Neural-network predictions for materials that may not exist:

Compound & Symmetry & System & Theory & Result \\
\hline
Na(110) on Y2Si2O7(111) (thortveitite structure) & - & - & ML-r2SCAN+rVV10 with HSE06 band edges & n-type Schottky barrier 1.28 eV \\
Ce2N2S & P-3m1 & (01-11) surface, from the bulk band edges & ML-DFT (r2SCAN) & ionization potential 5.05 eV \\